Within ML-RPBE, the (101) surface plane of orthorhombic Tl$_2$P$_2$S$_6$ in #71 is found to have a hydrogen adsorption energy calculated with the RPBE functional of 1.05 eV. Within ML-DFT (r2SCAN), Fe3Si on c-BN(001) is found to have a specific interface energy γ$_i$ of 4.63 J/m^2. Mg and Zn on each other's sites in Mg7ZnSe8 in F-43m (charge: 0) was studied in ML-r²SCAN+rVV10, where its antisite pair formation energy (nearby sites) equals -0.12 eV. The (110) surface plane of orthorhombic Rb$_2$MgAs(P$_2$As$_7$) in #19 (from the bulk band edges) was studied in ML-r²SCAN+U, where its ionization potential (IP) equals 4.48 eV. Y2Co2O7 in R-3 was studied in ML-r²SCAN+U, where its compression modulus equals 193 GPa. RuV3 in P-6m2 was studied in ML-DFT (PBEsol), where its compression modulus equals 247 GPa. A substitutional cobalt impurity at the hydrogen site ($\mathrm{Co_{H}}$) in triclinic CuC$_6$O$_4$N$_8$H$_4$ in #2 was studied in ML-r²SCAN with HSE06 band edges (remark: further charges may be stable), where its trap level E$_t$ − E$_v$ (0/-) equals 3.25 eV. Sc3Ag4BO8 in I-4 was studied in ML-DFT (r2SCAN) (remark: without LO-TO splitting), where its highest-frequency Γ mode without LO–TO splitting equals 855 cm⁻¹. Within ML-r²SCAN+U+rVV10, the (110) surface plane of orthorhombic NiGe$_2$O$_5$ in #31 is found to have a specific surface energy of 1.26 J/m^2. Within ML-DFT (r2SCAN), tetragonal Mn$_2$ScO$_4$ in #88 is found to have a m$_h$ of 4.2 m_0. The (001) surface of Mo4PdAuC2 in P2/m was studied in ML-DFT (r2SCAN), where its energy of adsorption of CO (r²SCAN meta-GGA) equals -1.06 eV. the InAs(110)–Be$_5$Au interface was studied in ML-DFT (r2SCAN), where its specific interface energy γ$_i$ equals 0.85 J/m^2.